# Values estimated by a neural network for known or invented materials

ordered Sr$_{1.5}$Ba$_{3.5}$In (space group No. 166) was studied in ML-DFT (r2SCAN), where its plasma frequency equals 1.24 eV.
Pt$_3$Ir$_3$Ga$_{18}$Mg$_2$Ca$_2$ (space group No. 15) was studied in ML-DFT (r2SCAN), where its plasma frequency equals 3.03 eV.
Within ML-DFT (r2SCAN), RuAgCu$_4$Nb (space group No. 6) is found to have a plasma frequency of 3.41 eV.
Within ML-DFT (r2SCAN), Rh$_2$Ac$_2$Ge (space group No. 15) is found to have a plasma frequency of 2.46 eV.
SnIn$_5$Pt$_3$ (space group No. 36) was studied in ML-DFT (r2SCAN), where its plasma frequency equals 4.89 eV.
Sn$_2$MnRu$_5$ (space group No. 115) was studied in ML-DFT (r2SCAN), where its plasma frequency equals 2.84 eV.
BiYPb$_3$Se$_3$ (space group No. 221) was studied in ML-r2SCAN+rVV10, where its plasma frequency equals 2.56 eV.
Within ML-r2SCAN, from the Fermi surface, Ir$_3$WY$_2$ (space group No. 194) is found to have a mean plasma frequency of 3.72 eV.
GaRhPd$_2$ (space group No. 69) was studied in ML-DFT (r2SCAN), where its plasma frequency equals 4.08 eV.
Within ML-DFT (r2SCAN), AuZnZr$_2$ (space group No. 139) is found to have a plasma frequency of 4.54 eV.
Pt$_4$VSe$_6$ (space group No. 127) was studied in ML-DFT (r2SCAN), where its plasma frequency equals 1.15 eV.
Within ML-DFT (r2SCAN), V$_8$CuZr$_2$ (space group No. 123) is found to have a plasma frequency of 2.28 eV.
Within ML-DFT (r2SCAN), Ba4CaZn5 (space group P4/mmm) is found to have a plasma frequency of 4.17 eV.
Ti12GePdS22 (space group P-6) was studied in ML-r2SCAN, from the Fermi surface, where its mean plasma frequency equals 1.34 eV.
Hf2RuMn3 (space group C2/m) was studied in ML-DFT (r2SCAN), where its plasma frequency equals 1.96 eV.
BiYNd$_4$O$_4$ (space group No. 139) was studied in ML-DFT (r2SCAN), where its plasma frequency equals 3.48 eV.
IrRh$_2$Mo (space group No. 40) was studied in ML-DFT (r2SCAN), where its plasma frequency equals 4.62 eV.
Be$_{17}$Ta$_2$Ca$_2$Ba$_5$ (space group No. 166) was studied in ML-DFT (r2SCAN), where its plasma frequency equals 2.51 eV.
V$_3$Ru$_4$Nb$_2$ (space group No. 164) was studied in ML-DFT (r2SCAN), where its plasma frequency equals 3.33 eV.
Within ML-DFT (r2SCAN), Ca$_{10}$Ga$_2$B$_2$IrPt$_{12}$ (space group No. 86) is found to have a plasma frequency of 2.52 eV.
Within ML-DFT (r2SCAN), Ta$_2$HfSi (space group No. 63) is found to have a plasma frequency of 3.53 eV.
Within ML-r2SCAN+rVV10, Bi$_5$AlCd$_2$ (space group No. 8) is found to have a plasma frequency of 4.29 eV.
Within ML-r2SCAN+rVV10, InRu$_2$Sb$_5$ (space group No. 12) is found to have a plasma frequency of 1.56 eV.
Hf3Ag (space group Pm-3m) was studied in ML-DFT (r2SCAN), where its plasma frequency equals 3.72 eV.